Estimates for ideal, clean interfaces

Formula & Functional & Remark & W$_{sep}$ [J/m^2] \\
\hline
hexagonal Re(10$\bar{1}$1) deposited on NaCl-type KH(100) & ML-r²SCAN+rVV10 & this method failed a lab check: work of separation & 1 \\
trigonal BaMg$_2$P$_2$(10$\bar{1}$1) deposited on cubic SrSe(100) & ML-r²SCAN+rVV10 & - & 0.81 \\
Fm-3m NiSi2(111) on P3121 GaAsO4(0001) & ML-r²SCAN+rVV10 & this method failed a lab check: work of separation & 1.53 \\
Fd-3m Ge(100) on Fm-3m BaSe(100) & ML-r²SCAN+rVV10 & - & 0.59 \\